Q: What does ML-r2SCAN+rVV10 give for orthorhombic UBi$_3$Na$_3$S$_8$ in #59?
A: The shear modulus is 22.8 GPa.